Machine-learning estimates, not calculations

bixbyite In2O3, scandium replacing an indium atom paired with substitutional zinc on the indium sublattice | surrogate HSE06 | binding energy evaluated at mid-gap 0.06 eV
Ge [Fd-3m], manganese migration by the interstitial mechanism, diamond-cubic, charge +1 | estimated HSE06 | migration barrier 0.37 eV
zinc-blende BAs, sodium on the boron site next to a hydrogen interstitial | ML-predicted HSE06 (remark: shallow levels aren't counted) | +1/0 level relative to the VBM 0.41 eV
rutile TiO2, Se substituting for O beside As substituting for O | estimated HSE06 | neutral complex dissociation energy 0.31 eV
zircon-type HfSiO4, single Sr atom replacing Si paired with Si on the Hf sublattice at nearest-neighbour distance | ML-HSE06 (remark: shallow levels aren't counted) | +3/+2 level relative to the VBM 0.04 eV
HfZrO4 [Pc], indium on the zirconium site next to phosphorus substituting for zirconium, an ordered alloy | surrogate HSE06 (remark: shallow levels aren't counted) | thermodynamic +1/0 level above the valence band 0.77 eV
monoclinic ZrO2, P_Zr-Ti_Zr pair | ML-predicted HSE06 | energy released by the reaction P_Zr(-1) + Ti_Zr(-1) → P_Zr–Ti_Zr(-2) 0.13 eV
InGaAs2 [P-4m2], interstitially diffusing W with charge +1, ordered zinc-blende | ML-r2SCAN | activation energy for migration 0.78 eV
zinc-blende GaAs, Al_Ga-Ga_As pair | ML-predicted HSE06 | binding energy (positive if they attract) (Fermi level at the conduction band's bottom) -0.06 eV
rutile GeO2, Cl atom occupying an O site paired with a V_O vacancy | estimated HSE06 | complex binding energy, Cl_O(+1) + v_O(+2) → Cl_O–v_O(+3) -0.3 eV
cubic diamond (C), complex of germanium on the carbon site and the carbon vacancy | surrogate HSE06 | binding energy at E_F = the conduction band's bottom 8.46 eV
beta-Ga2O3, Ta_Ga substitution paired with a Li atom at an interstitial site | ML-predicted HSE06 | complex binding energy for total charge +3 -0.7 eV
BN [F-43m], La migration by the interstitial mechanism, zinc-blende, charge +3 | ML-r2SCAN | activation energy for migration 2.93 eV
wurtzite ZnO [P63mc], complex of substitutional titanium on the zinc sublattice and a nickel interstitial | estimated HSE06 (remark: shallow levels aren't counted) | (+1/0) level measured from the valence band maximum 2.41 eV
3C-SiC, first-neighbour pair formed by one Re atom in place of a host Si atom and an empty C lattice site | estimated HSE06 | Fermi-level-dependent binding energy at the valence band's top -1.41 eV
wurtzite GaN, Ga vacancy next to substitutional Y on the Ga site | ML-HSE06 | binding energy with the Fermi level at the conduction band's bottom 0.57 eV
monoclinic HfO2, vacancy of O next to interstitial Co | estimated HSE06 (remark: shallow levels aren't counted) | +5/+4 level below the conduction band minimum 4.81 eV
bixbyite Sc2O3, single Ni atom replacing Sc in the first coordination shell of Mg occupying one Sc site | ML-predicted HSE06 | binding energy of the complex formed via Mg_Sc(-1) + Ni_Sc(-1) → Mg_Sc–Ni_Sc(-2) -0.09 eV
Y2O3 [Ia-3], F_i in charge state +1, bixbyite | ML-r2SCAN | activation energy for migration 2 eV
rock-salt MgO, Ca_Mg-Ti_Mg pair | ML-predicted HSE06 | binding energy with pair and constituents neutral 0.11 eV
alpha-quartz SiO2, F_i interstitial next to an O_i interstitial | ML-estimated HSE06 | stabilization energy of the pair in F_i(-1) + O_i(0) → F_i–O_i(-1) 0.91 eV
LaAlO3, Mo interstitial in the +4 charge state, rhombohedral | ML-r2SCAN | migration barrier 2.82 eV
silicon, nearest-neighbor pair of Ru replacing a Si atom and As in place of one Si atom | surrogate HSE06 (remark: shallow levels aren't counted) | +2/+1 thermodynamic level (from VBM) 0.24 eV
wurtzite AlN [P63mc], Ta substituting for Al next to one Hf atom in place of a host Al atom | ML-predicted HSE06 (remark: shallow levels aren't counted) | transition level above valence band (+3/+2) 2.77 eV
beta-Si3N4 [P63/m], Ta substituting for Si paired with Y substituting for Si | ML-predicted HSE06 | E_B (neutral) 3.78 eV
cubic AlAs, Ba atom occupying an Al site paired with S substituting for As | ML-estimated HSE06 | binding energy (positive if they attract) (Ba_Al(-1) + S_As(+1) → Ba_Al–S_As(0)) 1.06 eV
Nb [Im-3m], In(Nb) diffusing via V(Nb), bcc | ML-r2SCAN | kinetic barrier to long-range diffusion 1.06 eV
rutile SnO2, Y-on-Sn substitution paired with substitutional Zn on the Sn site at nearest-neighbour distance | ML-estimated HSE06 (remark: shallow levels aren't counted) | depth of the -1/-2 level below the CBM 1.23 eV
hexagonal La2O3, vacancy-assisted I on O sites (with V_O) in charge state +1 | estimated r2SCAN | migration barrier 2.91 eV
α-Al2O3, Li_Al-Zn_Al complex | estimated HSE06 | binding energy associated with Li_Al(0) + Zn_Al(0) → Li_Al–Zn_Al(0) 0.54 eV
2H-WS2 [P63/mmc], Fe substituting for W as a nearest neighbour of the Ga_W substitutional defect | surrogate HSE06 | fixed-charge binding energy (q = -3) -0.12 eV
tetragonal SrTiO3, Ba on Ti's site next to Se on O's site | estimated HSE06 (remark: shallow levels aren't counted) | transition level above valence band (+2/0) 1.38 eV